Estimates, from a fitted model

Table. ML-estimated electrical resistivity [μΩ cm].
La0.99Bi0.01S: 29.5
YNi2B2Si: 46.6
MnBiNi2: 58
EuZn11: 31.1
TiZrInC0.7N0.3 [P63/mmc, No. 194]: 39.8
La3Pt23Si11: 80
Pd2Pt: 11.2
YbNiSi0.75Ge2.25: 41.7